Rough figures, taken from calculations and perturbed at random.

For the Ta$_{2}$C(01$\bar{1}$1)/Mg$_{3}$NF$_{3}$(100) interface (remark: this method failed a lab check: work of separation), we find the approximate r2SCAN+rVV10 work of interfacial separation to be about 1.3 J/m².
The VBM of Mo$_{0.75}$W$_{0.25}$S$_{2}$ relative to PtS$_{2}$ that approximate r2SCAN+rVV10 with HSE06 band edges assigns to a PtS$_{2}$/W$_{0.25}$Mo$_{0.75}$S$_{2}$ van der Waals heterostructure (remark: this method failed a lab check: barrier for holes) is -0.07 eV.
In the case of Fm-3m YN(100) on P63/mmc MoSe2(0001), the CBM of YN relative to MoSe$_{2}$ from approximate r2SCAN+rVV10 with HSE06 band edges is about 0.4 eV.
[approximate HSE06 + SOC] The VBM of CdS$_{0.25}$Te$_{0.75}$ relative to MgS$_{0.125}$Te$_{0.875}$ for CdTe$_{0.75}$S$_{0.25}$/MgTe$_{0.875}$S$_{0.125}$, pseudomorphic on Cd$_{0.5}$Mg$_{0.5}$Te(110) is about 0.56 eV.
The approximate HSE06 number for the 3D migration barrier of Ca migration by the vacancy mechanism in ZnS (F-43m, zinc-blende, on Zn's site, paired with a vacancy of Zn, charge -2) (remark: The r2SCAN search in 216 sites also met a path whose top is at only about 1.3 eV) is about 1.43 eV.
Applied to B on a lattice site complexed with interstitial Co in diamond cubic Si (Fd$\bar{3}$m), approximate HSE06 gives the pairing energy for neutral pair from neutral constituents (energy released on pairing) as 1.34 eV.
